Task: estimate the ML-r2SCAN meta-GGA result for a (11-23)-oriented V2Mo3 surface [R-3m].
Answer: surface formation energy 3.28 J/m2

Task: estimate the ML-r2SCAN meta-GGA result for a (110)-oriented Ba8PrBi3Sb4O24 surface [P-1].
Answer: surface formation energy 0.83 J/m2

Q: What does ML-r²SCAN+rVV10 give for a (100)-oriented SiC6P2H18Cl4 surface [P21/c]?
A: The surface formation energy is 0.11 J/m2.

Q: What does ML-r2SCAN meta-GGA give for a (100)-oriented YAgSiS4 surface [P21/m]?
A: The surface formation energy is 0.25 J/m2.

Q: What does ML-r2SCAN meta-GGA give for a (110)-oriented CaHg3Se4 surface [P-43m]?
A: The surface formation energy is 0.22 J/m2.

Q: What does ML-r2SCAN meta-GGA give for a (110)-oriented ordered Ba0.5Ca0.5 surface [Fd-3m]?
A: The surface formation energy is 0.39 J/m2.

Task: estimate the ML-r2SCAN meta-GGA result for a (001)-oriented PdPt2Ge4 surface [C2/m].
Answer: surface formation energy 1.03 J/m2

Task: estimate the ML-r2SCAN meta-GGA result for the (01-14) surface of Ce2N2Se [P-3m1].
Answer: surface formation energy 0.84 J/m2

Q: What does ML-r2SCAN meta-GGA give for a (031)-oriented Mn5O8 surface [Pmn21]?
A: The surface formation energy is 1.00 J/m2.

Task: estimate the ML-r2SCAN meta-GGA result for the (010) surface of La2Ru2Ga3 [P-1].
Answer: surface formation energy 1.08 J/m2

Task: estimate the ML-r2SCAN meta-GGA result for a (01-2)-oriented Sr7Mn6Fe18Cu2Pd4 surface [P1].
Answer: surface formation energy 1.11 J/m2

Task: estimate the ML-r2SCAN meta-GGA result for a (211)-oriented BeAlPSe surface [Im-3m].
Answer: surface formation energy 0.40 J/m2